{"formula": "SrMn(PO4)2", "sg": "C2/m", "xc": "ML-r2SCAN+U and HSE06", "below-bandgap Fresnel reflectance": 0.092}
{"formula": "Hf4AlBi", "sg": "C2/m", "xc": "ML-r2SCAN", "total DOS at the Fermi energy calculated with SOC [per eV per atom]": 0.518}
{"formula": "Cu(ClO4)2", "sg": "Pa-3", "xc": "ML-r2SCAN+U", "volume [Å³/atom]": 12.6}
{"formula": "GdNi5As2", "sg": "Immm", "xc": "ML-r2SCAN", "elastic tensor component C13 [GPa]": 116}